Machine-learning estimates, not calculations

{"formula": "cubic YB6 (111) covered by cubic SrPd2 (111)", "xc": "surrogate r2SCAN+rVV10", "work of separation [J/m^2]": 2.1}
{"formula": "ZrC (110)/Cu3Au (111) interface", "xc": "surrogate r2SCAN+rVV10", "remark": "this method has passed no lab check, and failed one on pairs that react", "work of separation [J/m^2]": 3.5}
{"formula": "tetragonal GeO2 (100) covered by tetragonal V3B2 (100)", "xc": "surrogate r2SCAN+rVV10", "remark": "this method failed a lab check: work of separation", "work of separation [J/m^2]": 3.4}
{"formula": "B1 LiF (100) covered by trigonal Nd2O2Se (01-11)", "xc": "surrogate r2SCAN+rVV10", "work of separation [J/m^2]": 0.6}